Learned estimates of DFT results for materials that may not exist (not first-principles results)

Calculations on Y<sub>20</sub>Al<sub>3</sub>Te<sub>4</sub>Se<sub>15</sub> (space group Fm-3m) with ML-r2SCAN+rVV10 yield a crystal binding energy relative to isolated atoms of 5.3 eV/atom. Calculations on amorphous Y86Mo14 oxynitride with 12% N with ML-r2SCAN+rVV10 (remark: a learned potential made the glass) yield an average nearest-neighbor bond length of 2.26 Å. Calculations on Fe<sub>2</sub>Pd<sub>5</sub>Pt (space group Pbam) with ML-r²SCAN yield an electrical resistivity times electron MFP of 13 ×10⁻¹⁶ Ω m². With ML-r²SCAN, we obtain for Ag2Sn9Al (space group P4/mmm) a real part of the dielectric function at 633 nm of -34. Calculations on Sc<sub>12</sub>Ga<sub>2</sub>Cu<sub>6</sub>AgIr<sub>3</sub> (space group P-3m1) with ML-r²SCAN yield a R(650 nm) of 46 %. With ML-r²SCAN, we obtain for SnRu<sub>2</sub>Pd (space group P4/mmm) a DOS(E<sub>F</sub>) of 0.7 per eV per atom. With ML-r2SCAN+rVV10 shifted to the HSE06 gap, we obtain for Ga<sub>2</sub>Te<sub>3</sub> (gallium sesquitelluride) (space group C2/m) an optical absorption edge at 1 μm⁻¹ (direct transitions only) of 1.3 eV. Calculations on MgCu<sub>5</sub>B<sub>3</sub> (space group Cmcm) with ML-r²SCAN yield an imaginary dielectric function ε<sub>2</sub> (interband only) at 1.25 eV of 24. Calculations on Ba<sub>12</sub>GaSi<sub>3</sub>P<sub>20</sub> (space group Pm) with ML-r2SCAN+rVV10 yield an average speed of sound of 2.8 km s⁻¹. With ML-r²SCAN, we obtain for Sr<sub>2</sub>LaAuO<sub>6</sub> (space group Fm-3m) an estimated E<sub>g</sub>^dir (with SOC) of 2.2 eV. With ML-r²SCAN, we obtain for Rh<sub>2</sub>RuPt (space group P4<sub>2</sub>/mmc) a magnitude of the spin polarization at the Fermi level of 3 %. Calculations on Y<sub>2</sub>HfTi<sub>10</sub>AgPd (space group P4/nmm) with ML-r²SCAN yield a Q<sub>LSP</sub> (−ε′/ε″) at 633 nm of 0.2. With ML-r²SCAN, we obtain for SrAl<sub>3</sub> (space group Pmmn) an absorption cross section per unit volume of a small sphere in water from 400 to 700 nm of 11 μm²/μm³. With ML-r²SCAN, we obtain for EuSnI<sub>4</sub> (space group P2/m) a calculated density of 4.8 g/cm³. With ML-r2SCAN+U+rVV10 shifted to the HSE06 gap, we obtain for NaCrCaCl<sub>6</sub> (space group P312) an ideal solar conversion efficiency of a 0.5 micron thick PV cell without phonon-assisted absorption of 0 %. With ML-r²SCAN, we obtain for ScMg<sub>2</sub>Ir (space group P4/mmm) a real part of the dielectric function at 633 nm of -2. With ML-HSE06, we obtain for MgGaAlO4 (space group Imma) an electronic polarizability α<sub>e</sub> of 7 Å³ per formula unit. With ML-r2SCAN with HSE06 band edges, we obtain for Si(110) covered by RhPb<sub>2</sub>, with S segregation (remark: this method failed a lab check) a p-type SBH of 0.6 eV. With ML-r2SCAN+rVV10, we obtain for TlCrP<sub>2</sub>Se<sub>4</sub>S<sub>3</sub> (space group C2) a VB1–VB2 splitting in the spin channel of the VBM of 0.05 eV. Calculations on TaNiCu5 (space group P4/mmm) with ML-r²SCAN yield a real part of the dielectric function at 633 nm of -3. With ML-r2SCAN + SOC, we obtain for RbBiSe<sub>2</sub> (space group C2/c) a valence-band spin splitting of 0.0 meV. With ML-r2SCAN+U shifted to the HSE06 gap, we obtain for Ba<sub>3</sub>Mn<sub>2</sub>InNiO<sub>11</sub> (space group Pnma) an optical absorption edge at 10 μm⁻¹ (direct transitions only) of 2.6 eV. With ML-r2SCAN+rVV10 and r2SCAN, we obtain for Ag<sub>2</sub>CdSnSe<sub>2</sub>S<sub>2</sub> (space group C2) a piezoelectric voltage constant g<sub>33</sub> maximized over crystal orientation of 101 mV m/N. Calculations on Sb24O37 (space group P1) with ML-r²SCAN yield a calculated density of 5.6 g/cm³.